Estimates, from a fitted model

For each compound: ML-estimated thermal conductivity [W/mK]; ML-estimated average volume per atom [Å³]
Zn<sub>3</sub>Ga<sub>2</sub>Ge<sub>3</sub>O<sub>12</sub> 4.26, 10.55
CsAl<sub>10</sub> 30.2, 21.1
YbZn2Bi2 1.92, 27.3
CrGe<sub>2</sub> 3.87, 14.39
Hf<sub>4</sub>GeAs<sub>2</sub> 5.3, 18.83
B<sub>0.7</sub>Ga<sub>0.3</sub>N 25.3, 8.07
Cu<sub>3</sub>NbS<sub>3.3</sub>Se<sub>0.7</sub> 2.88, 20.6
Sm<sub>0.6</sub>La<sub>1.4</sub>Zr<sub>2</sub>O<sub>7</sub> 1.47, 14.08
KHf<sub>2</sub>Tl<sub>3</sub>O<sub>6</sub> 1.36, 17.22
GaBiS 2.89, 25.9
Rb<sub>3</sub>Bi<sub>2</sub>I<sub>6</sub>Cl<sub>3</sub> 0.236, 40.8